Machine-learning estimates, not calculations

Formula; Functional; Remark; Work of separation [J/m²]
hexagonal Co(0001) on TaSi2(0001); ML-r2SCAN+rVV10; -; 4.52
Im-3m Cs(100) on Cmcm BaZnOS(010); ML-r2SCAN+rVV10; this method failed a lab check: work of separation; 0.32
PtSn2(110) on NaLuS2(0001); ML-r2SCAN+rVV10; this method failed a lab check: work of separation; 0.43
R-3m RbTmS2(0001) on P212121 Rb2S5(001); ML-r2SCAN+rVV10; -; 0.36